Estimates, from a fitted model

Columns: ML-estimated bulk modulus [GPa]; ML-estimated total thermal conductivity [W/(m K)]; ML-estimated melting point [K]; ML-estimated characteristic Debye temperature [K]
Ni2Pb3O8 = 144, 4.0, 1333, 310
indium(III) chloride = 13.4, 1.7, 681, 170
BaYb2O4 (Pnma) = 117, 2.7, 2372, 350
TiNb2Fe4Co4O16 = 166, 2.8, 1647, 490
Sr2H3BrO6 (P-62m) = 47.5, 1.1, 993, 330
Fe2S3O8 = 39.6, 2.6, 841, 360
NaAl(SnS3)2 = 28.8, 1.2, 996, 250
Al10GePb3O20 = 81, 2.7, 1660, 440